Estimates from a network trained on simulations (not simulated directly).

Q: What does ML-r2SCAN give for ZrIr6Bi in P4/mmm?
A: The unscreened free-carrier plasma energy ħω_p is 4.12 eV.

Q: What does ML-r2SCAN give for Ag2Zn2Al5 in P-1?
A: The CIELAB lightness L* is 91.4.